Machine-learning estimates for real and hypothetical materials (not first-principles results)

Crystal & Space group & Method & Result \\
\hline
VAuSn$_4$ & P4/mcc & ML-DFT-r2SCAN & plasma frequency 3.33 eV \\
HfCo$_2$Al$_5$ & I4/mmm & ML-DFT-r2SCAN & plasma frequency 3.45 eV \\
GdFeNi$_2$ & Cm & ML-DFT-r2SCAN & plasma frequency 2.74 eV \\
Na$_2$HgPb & F-43m & ML-DFT-r2SCAN & plasma frequency 2.59 eV \\
gamma-MoNi$_3$ & - & ML-r2SCAN, from the Fermi surface & directionally averaged Drude plasma energy 3.64 eV \\
BeBi$_3$Se$_6$ & P2$_1$/m & ML-r2SCAN+rVV10 & plasma frequency 1.51 eV \\
Sr$_5$SnI$_4$ & R-3m & ML-r2SCAN+rVV10 & plasma frequency 1.90 eV \\
Ba2Pt3Ga5 & Ibam & ML-DFT-r2SCAN & plasma frequency 2.90 eV \\
TiZn$_3$Nb$_4$ & P4/mmm & ML-DFT-r2SCAN & plasma frequency 4.36 eV \\
Ra$_5$Hg$_4$Sb$_2$ & P-3m1 & ML-DFT-r2SCAN & plasma frequency 1.71 eV \\
Sc$_3$ZrCu$_8$ & P3m1 & ML-DFT-r2SCAN & plasma frequency 3.18 eV \\
Ca$_8$Pd$_2$Sc & Cm & ML-DFT-r2SCAN & plasma frequency 2.02 eV \\